Approximate values from a learned model for real and hypothetical materials.

compound	symmetry	method	CBM effective mass [m_e]
Pb3O2(OH)2	R3c	ML-r2SCAN, over all directions	0.7